# Approximate values from a learned model for known or invented materials

Calculations on the InP0.25As0.75/AlSb interface, pseudomorphic on InAs(001) with ML-HSE06 + spin-orbit coupling (remark: this method failed a lab check) yield a valence-band edge of InAs0.75P0.25 above that of AlSb of -0.30 eV.
Calculations on Si0.6875Ge0.1875Sn0.125/Ge on GaAs(110) with ML-HSE06 + spin-orbit coupling (remark: this method failed a lab check) yield a valence-band edge of Si0.6875Ge0.1875Sn0.125 above that of Ge of -0.33 eV.
With ML-HSE06 + spin-orbit coupling, we obtain for the InP/AlP0.125As0.875 interface, pseudomorphic on InP(110) (remark: this method failed a lab check) a valence-band edge of InP above that of AlAs0.875P0.125 of -0.04 eV.
With ML-HSE06 + spin-orbit coupling, we obtain for the Al0.5625In0.4375As/In0.6875Ga0.3125As0.375P0.625 interface, pseudomorphic on AlSb(001) (remark: this method failed a lab check) a valence-band edge of In0.4375Al0.5625As above that of In0.6875Ga0.3125As0.375P0.625 of -0.10 eV.
Calculations on the Ga0.5In0.5As/Al0.25In0.75P interface, pseudomorphic on In0.8125Al0.1875As(001) with ML-HSE06 + spin-orbit coupling (remark: this method failed a lab check) yield a valence-band edge of In0.5Ga0.5As above that of In0.75Al0.25P of 0.44 eV.
Calculations on the GaSb0.625As0.375/Al0.625Ga0.375As0.1875Sb0.8125 interface, pseudomorphic on InP(001) with ML-HSE06 + spin-orbit coupling (remark: this method failed a lab check) yield a valence-band edge of GaAs0.375Sb0.625 above that of Al0.625Ga0.375As0.1875Sb0.8125 of 0.09 eV.
Calculations on In0.375Ga0.625As/Zn0.3125Cd0.1875Mg0.5Se0.75Te0.25 on GaAs(001) with ML-HSE06 + spin-orbit coupling (remark: this method failed a lab check) yield a valence-band edge of In0.375Ga0.625As above that of Zn0.3125Cd0.1875Mg0.5Se0.75Te0.25 of 0.79 eV.
With ML-HSE06 + spin-orbit coupling, we obtain for the Zn0.625Hg0.375S/GaSb0.5625As0.4375 interface, pseudomorphic on AlSb(001) (remark: this method failed a lab check) a valence-band edge of Hg0.375Zn0.625S above that of GaAs0.4375Sb0.5625 of -1.04 eV.